These calculated values have been blurred a little, so none is exact

Within approximate HSE06, a nearest-neighbor pair of the Sn vacancy and substitutional Sb on the Sn sublattice in rutile SnO2 (remark: the host may rearrange around Sb_Sn–v_Sn(0); Sb_Sn–v_Sn can rearrange into a lower defect; the host may rearrange around v_Sn(-1); v_Sn can rearrange into a lower defect) is found to have a fixed-charge binding energy for Sb_Sn(+1) + v_Sn(-1) → Sb_Sn–v_Sn(0) of 1.45 eV.
B occupying one Si site and the Bi_Si substitutional defect on neighbouring sites in diamond cubic Si (Fd-3m) was studied in approximate HSE06, where its complex binding energy for total charge 0 equals 0.66 eV.
Within approximate HSE06, a vacancy left by a missing O atom and W at a site normally held by Hf side by side in m-HfO2 is found to have a neutral binding energy of 0.52 eV.
Within approximate HSE06, a complex of C replacing an O atom and a Si atom occupying a Hf site in Hf0.5Zr0.5O2 in hafnia's polar orthorhombic form, with Hf and Zr in alternate (001) planes is found to have a complex binding energy, C_O(+1) + Si_Hf(0) → C_O–Si_Hf(+1) of 2.46 eV.
Within approximate HSE06, a vacant oxygen site next to a V_O vacancy in bixbyite Y2O3 is found to have a complex binding energy for total charge -1 of 0.63 eV.
The Be_Al-Sc_Al complex in wurtzite AlN (P63mc) was studied in approximate HSE06, where its stabilization energy of the pair in Be_Al(-1) + Sc_Al(0) → Be_Al–Sc_Al(-1) equals 0.31 eV.
Within approximate HSE06, one Si atom in place of a host Ga atom as a nearest neighbour of a single H interstitial in zinc-blende GaAs is found to have a charge-neutral pair binding energy of 2.21 eV.
Within approximate HSE06, one Si atom in place of a host Zn atom directly beside Li on the Zn sublattice in zincite (ZnO) (remark: a level of Li_Zn(0) may be missing; Li_Zn probably holds its hole too weakly here) is found to have a binding energy (positive if they attract) (between neutral defects) of 3.63 eV.
The C_Si-N_C complex in 4H-SiC (P63mc) was studied in approximate HSE06, where its binding energy (positive if they attract) (C_Si(0) + N_C(+1) + 2 e⁻ → C_Si–N_C(-1)) equals 1.18 eV.
C on Si's site next to Hf on Si's site in β-Si3N4 was studied in approximate HSE06, where its defect-pair binding energy for C_Si(-1) + Hf_Si(0) → C_Si–Hf_Si(-1) equals 1.5 eV.
Hf on Ga's site next to a vacancy of O in β-Ga2O3 (C2/m) was studied in approximate HSE06, where its binding energy of the neutral pair equals -1.08 eV.
Within approximate HSE06, C at an Al site next to substitutional Y on the Al sublattice in α-Al2O3 is found to have a binding energy (positive if they attract) (C_Al(-1) + Y_Al(0) → C_Al–Y_Al(-1)) of 0.48 eV.
A vacant La site beside Si on the Al site in rhombohedral perovskite LaAlO3 was studied in approximate HSE06 (remark: the host may rearrange around Si_Al–v_La(0)), where its pair binding energy at total charge 0 equals 0.93 eV.
Within approximate HSE06, Mg occupying one Ti site as a nearest neighbour of the O monovacancy in anatase TiO2 is found to have a binding energy in the neutral charge state of 5.39 eV.
Within approximate HSE06, a complex of Be at a B site and a V_B vacancy in cubic BN (remark: Be_B–v_B can rearrange into a lower defect) is found to have a binding energy for E_F pinned at mid-gap of -0.38 eV.
Within approximate HSE06, a C_N substitution paired with a Cd atom occupying a Ga site in wurtzite GaN (remark: C_N–Cd_Ga(+4) may not be converged; the host may rearrange around C_N(+3)) is found to have a pair binding energy for a Fermi level at the valence band's top of 4.28 eV.
The F_O-H_i complex in hafnon, HfSiO4 was studied in approximate HSE06 (remark: some electrons of F_O–H_i(-4) may be the host's own; the host may rearrange around F_O(-1)), where its pair binding energy (F_O(-1) + H_i(-1) + 2 e⁻ → F_O–H_i(-4)) equals 0.39 eV.
As at a site normally held by C with a single Al atom replacing C as its nearest neighbour in cubic diamond (C) was studied in approximate HSE06, where its energy released by the reaction Al_C(-1) + As_C(+1) → Al_C–As_C(0) equals -0.24 eV.
The nearest-neighbour pair of a vacancy on the Ge sublattice and a single Si vacancy in SiGe, ordered as zinc blende (the real alloy is random) was studied in approximate HSE06 (remark: v_Ge–v_Si can rearrange into a lower defect; v_Ge(0) can rearrange into a lower defect), where its binding energy (positive if they attract) (Fermi level at the valence band's top) equals 2.1 eV.
Within approximate HSE06, a P_S substitution paired with a selenium atom occupying a sulfur site in 2H-MoS2 (remark: P_S–Se_S(-1) has its parts in two layers) is found to have a binding energy, neutral complex from neutral partners of 0.18 eV.
Within approximate HSE06, the As_Ge-V_O pair in argutite (GeO2) is found to have a binding energy (positive if they attract) (As_Ge(+1) + v_O(+2) → As_Ge–v_O(+3)) of -1.41 eV.
A complex of substitutional fluorine on the oxygen sublattice and nitrogen in place of one oxygen atom in InGaZnO4 (P2/m) (an ordered alloy) was studied in approximate HSE06, where its binding energy (positive if they attract) (between neutral defects) equals 1.19 eV.
Within approximate HSE06, a nearest-neighbor pair of Y on the Zr site and an Al atom occupying a Zr site in monoclinic ZrO2 (remark: the host may rearrange around Al_Zr–Y_Zr(0); the host may rearrange around Al_Zr(+1); the host may rearrange around Y_Zr(+1)) is found to have a Fermi-level-dependent binding energy at the host's own trapped hole's level of 1.05 eV.
Within approximate HSE06, La at a Sr site paired with the O vacancy in tetragonal SrTiO3 (I4/mcm) (remark: sensitive to the host's soft mode; the perfect host can distort, which the reference lacks) is found to have a complex binding energy with E_F at the host's own trapped hole's level of 0.02 eV.
Within approximate HSE06, C at an O site next to an extra, interstitial Cu atom in α-quartz SiO2 is found to have an energy lowering upon pairing, C_O(-2) + Cu_i(+1) → C_O–Cu_i(-1) of 3.09 eV.
Within approximate HSE06, the Mg_Sc substitutional defect adjacent to the Mg-on-Sc substitution in cubic Sc2O3 is found to have a binding energy (positive if they attract) (between neutral defects) of 0.99 eV.
Sr substituting for La and a single Zr atom replacing La on neighbouring sites in hexagonal La2O3 was studied in approximate HSE06 (remark: a level of Zr_La(0) may be missing), where its binding energy with pair and constituents neutral equals 4.38 eV.
Within approximate HSE06, one S atom in place of a host P atom next to Zn on the Ga sublattice in zinc-blende GaP is found to have a binding energy (positive if they attract) (Fermi level at the valence band's top) of 0.72 eV.
A complex of substitutional C on the P sublattice and the P vacancy in zinc-blende InP (F-43m) was studied in approximate HSE06, where its defect-pair binding energy for C_P(-1) + v_P(+3) → C_P–v_P(+2) equals 1.05 eV.